Properties predicted by machine learning for known or invented materials

With ML-r2SCAN+rVV10, we obtain for a-Sb–Te–S (59 at.% Sb, 17 at.% Te and 24 at.% S) (remark: a learned potential made the glass) a density of 5.4 g/cm³. Calculations on tetragonal CeMn2Si2 (101) (I4/mmm) with ML-DFT-r2SCAN yield a work function of 3.4 eV. Calculations on orthorhombic YSi(111) on top of tetragonal Cu2CdGeSe4(001) with ML-r2SCAN+rVV10 with HSE06 band edges (remark: this method failed a lab check) yield an electron barrier of 0.2 eV. With ML-r2SCAN+rVV10 with HSE06 band edges, we obtain for rhombohedral KLaO2(10-14) on top of HfO2(001) [Pbca], lattice match 3 a valence offset (film less substrate) of 1.3 eV. Calculations on rhombohedral CdCN2(01-12) on rhombohedral Ga2O3(01-12) with ML-r2SCAN+rVV10 (remark: this method failed a lab check) yield a work of separation of 1.0 J/m². Calculations on amorphous Si48Sr24Fe20B8 oxide with ML-r2SCAN+rVV10 (remark: a learned potential made the glass) yield a density of 3.3 g/cm³. Calculations on Ca7MgSn8N16 (R-3) with ML-DFT-r2SCAN yield a mean electron mass of 0.24 electron masses. With ML-DD-RSH-CAM, we obtain for a V_N center in orthorhombic ScAcN2 (Pmc21) (remark: further charges may be stable) a transition level above valence band (0/-1) of 2.4 eV.